Values estimated by a neural network for materials that may not exist (not calculations)

## BaYMnRhC4 [Pmm2]
ML-DFT-r2SCAN results
E_f: -0.22 eV per atom

## orthorhombic neodymium copper germanide NdCuGe2 [Cmcm, #63], (001)-oriented surface
ML-DFT-r2SCAN results
specific surface energy: 0.93 J/m²

## trigonal lithium tin oxide Li2Sn4O9 [P-3c1, #165]
ML-DD-r2SCANH results
predicted E_gap: 5.03 eV

## orthorhombic Ca3SbN [Pnma, #62]
ML-DFT-r2SCAN results
static ε_r: 22.8

## monoclinic Ba2SiSe4 [P2_1/m, #11], phosphorus dopant on a silicon site, in the growth regime where the defect forms most readily
ML-r2SCAN+rVV10 with HSE06 band edges results
remark: further charges may be stable
energy of defect formation with the Fermi level at the gap centre: 0.77 eV

## β-Al0.25Ga1.75O3/β-Al0.5In0.5GaO3 on β-Al1.5Ga0.5O3(010)
an ML model of a dielectric-dependent hybrid + SOC results
remark: this method failed a lab check
conduction band step from β-Al0.25Ga1.75O3 to β-Al0.5In0.5GaO3: -0.49 eV

## La4Rh3 on Si(110), with segregated P
ML-r2SCAN with HSE06 band edges results
remark: this method failed a lab check
Schottky barrier height for electrons: 0.41 eV

## interface of Ga0.875In0.125Sb with AlSb, pseudomorphic on In0.0625Al0.9375Sb(001)
ML-HSE06 + SOC results
remark: this method failed a lab check
valence band step from AlSb to In0.125Ga0.875Sb: 0.49 eV

## crystalline Ti3HfN4 on amorphous ZrO2
ML-DFT-r2SCAN results
remark: a learned potential made the glass; this method failed a lab check
Φ_m,eff: 3.60 eV

## Si/NdTaO4 interface
ML-r2SCAN with hybrid band edges results
remark: a learned potential made the glass; this method failed a lab check; 4f levels left out
electron injection barrier: 1.37 eV

## tetragonal intermetallic Ti5MnRu4 [P4/mmm, #123]
ML-DFT-r2SCAN results
shear modulus of elasticity: 110 GPa

## amorphous Ge27As20Se53
ML-DFT-r2SCAN results
remark: a learned potential made the glass
static relative permittivity ε_r: 11.1